Values estimated by a neural network for possibly hypothetical materials (not calculations):

[ML-r2SCAN shifted to the HSE06 gap] KNd2LiS4 (space group F222, No. 22): index of refraction for c-polarized light (589 nm) = 2.40
[ML-r2SCAN shifted to the HSE06 gap] BeInGeN3 (space group Cc): index of refraction for c-polarized light (589 nm) = 2.35
[ML-r2SCAN+rVV10 shifted to the HSE06 gap] Li2AgTaTe4 (space group P-42m): index of refraction for c-polarized light (589 nm) = 2.70
[ML-r2SCAN shifted to the HSE06 gap] RbSr2SbO5 (space group Immm, No. 71): index of refraction for c-polarized light (589 nm) = 1.84
[ML-r2SCAN shifted to the HSE06 gap] Ca3P2F (space group Pm, No. 6): index of refraction for c-polarized light (589 nm) = 2.84
[ML-r2SCAN shifted to the HSE06 gap] Lu7ScMo8N24 (space group Pccm, No. 49): index of refraction for c-polarized light (589 nm) = 3.23
[ML-r2SCAN+rVV10 shifted to the HSE06 gap] CsTb2CuSeO3 (space group Cmcm, No. 63): index of refraction for c-polarized light (589 nm) = 2.20
[ML-r2SCAN shifted to the HSE06 gap] La3SbS6 (space group Cmc21, No. 36): index of refraction for c-polarized light (589 nm) = 2.96
[ML-r2SCAN shifted to the HSE06 gap] Fr6BaCrSi3O13 (space group Cmc21, No. 36): index of refraction for c-polarized light (589 nm) = 1.77
[ML-r2SCAN shifted to the HSE06 gap] ZnAl2S4 (space group P-42m, No. 111): index of refraction for c-polarized light (589 nm) = 2.26
[ML-r2SCAN+rVV10 shifted to the HSE06 gap] Ca2MgP2 (space group Ibam, No. 72): index of refraction for c-polarized light (589 nm) = 3.02
[ML-r2SCAN shifted to the HSE06 gap] Ba2Cu2GaF11 (space group P32, No. 145): index of refraction for c-polarized light (589 nm) = 1.50
[ML-r2SCAN shifted to the HSE06 gap] FrTl2GeF7 (space group P4/mbm, No. 127): index of refraction for c-polarized light (589 nm) = 1.69
[ML-r2SCAN+rVV10 shifted to the HSE06 gap] TlYTe2 (space group I4/mcm, No. 140): index of refraction for c-polarized light (589 nm) = 3.93
[ML-r2SCAN+rVV10 shifted to the HSE06 gap] NaKLi4Sb2 (space group Pmm2, No. 25): index of refraction for c-polarized light (589 nm) = 3.23
[ML-r2SCAN+rVV10 shifted to the HSE06 gap] Rb6F4S (space group Cmcm): index of refraction for c-polarized light (589 nm) = 1.65
[ML-r2SCAN+rVV10 shifted to the HSE06 gap] Ba3Sr3As4Bi2 (space group P-62m, No. 189): index of refraction for c-polarized light (589 nm) = 4.32
[ML-r2SCAN shifted to the HSE06 gap] CsCuF5 (space group Immm): index of refraction for c-polarized light (589 nm) = 2.28
[ML-r2SCAN shifted to the HSE06 gap] Sr4Cu2In2O9 (space group Fmmm, No. 69): index of refraction for c-polarized light (589 nm) = 2.18
[ML-r2SCAN+U shifted to the HSE06 gap] double perovskite La2NiRuO6: index of refraction for c-polarized light (589 nm) = 2.54
[ML-r2SCAN shifted to the HSE06 gap] Li4BeSiO2N2 (space group Pmmn, No. 59): index of refraction for c-polarized light (589 nm) = 1.84
[ML-r2SCAN+rVV10 shifted to the HSE06 gap] Na3K3CaBr8 (space group R-3m, No. 166): index of refraction for c-polarized light (589 nm) = 1.67
[ML-r2SCAN shifted to the HSE06 gap] CsNaPbF6 (space group P-31c, No. 163): index of refraction for c-polarized light (589 nm) = 1.44
[ML-r2SCAN+rVV10 shifted to the HSE06 gap] RbK2SbS4 (space group I-42m, No. 121): index of refraction for c-polarized light (589 nm) = 2.05
[ML-r2SCAN shifted to the HSE06 gap] Ra2BeCd2Ge2As6 (space group C2221, No. 20): index of refraction for c-polarized light (589 nm) = 4.11
[ML-r2SCAN shifted to the HSE06 gap] TlF3 (space group P212121, No. 19): index of refraction for c-polarized light (589 nm) = 1.78
[ML-r2SCAN shifted to the HSE06 gap] Li2CaPaCl8 (space group I-4, No. 82): index of refraction for c-polarized light (589 nm) = 1.73
[ML-r2SCAN shifted to the HSE06 gap] Zr8NbSi7O32 (space group I-4, No. 82): index of refraction for c-polarized light (589 nm) = 2.00
[ML-r2SCAN+rVV10 shifted to the HSE06 gap] CaLiSb (space group P63mc, No. 186): index of refraction for c-polarized light (589 nm) = 3.78
[ML-r2SCAN+U shifted to the HSE06 gap] Ca2BiSnO6 (space group R3): index of refraction for c-polarized light (589 nm) = 2.23
[ML-r2SCAN shifted to the HSE06 gap] EuBaIO6 (space group P312, No. 149): index of refraction for c-polarized light (589 nm) = 1.76
[ML-r2SCAN shifted to the HSE06 gap] In6Ag9Br3O8F8 (space group C2/c): index of refraction for c-polarized light (589 nm) = 2.10